Estimates, from a fitted model

Table. ML-estimated enthalpy of formation [eV per atom].
Zr0.9Sc0.1O1.9804 | -3.8
Cu₂Sr | -0.06
FeTi₂ | -0.16
I₃LiRb₂ | -1.6
O₃Rb₃Yb | -2.3
Bi₂Cr₄Te₁₅ | -0.23
Rb2NaErBr6 | -2.1
Ni4Rh | -0.02
Ru₃Si | -0.27
KMg₂ (P6₂22) | 0.01
LiOs₂ | 0.10
MoN₄WZn | -0.38
CrNi | 0.02
AlK₄NO₈S₂ | -2.1
K3AlH6 | -0.32
ZrTa₀.₂₃₂₅Nb₀.₆₉₇₅ | -0.05
P₂Tm | -1.1
Se3As7 | -0.07
F₄IK | -2.0
P₃Re₂ | -0.44
AgCl₆ErRb₂ | -2.1
MoO₃Zn (R3̄) | -1.9
Ag0.37Ge0.63 (P63/mmc) | 0.10
Br₈Ga₂Pt (C2/m) | -0.8
Hf54Ir17 | -0.62
Ba2CrO5 | -2.7
OsSn | 0.06
NiH2 | 0.01
B2Zn3S6 | -0.75
Ag₂F₅La | -2.7
BrFe (P4₂/ncm) | -0.56
Na5Mo21Se23 | -0.67